Machine-learning estimates, not calculations

Within surrogate r2SCAN+rVV10, δ-ZnCl2 (010)/orthorhombic scandium(III) sulfide (001) is found to have a work of separation of 0.81 J/m².